Machine-learning estimates, not calculations

Calculations on a CsCl-type YbIn (110)/orthorhombic TiSi (001) junction with estimated r2SCAN+rVV10 yield a work of separation of 2.1 J/m².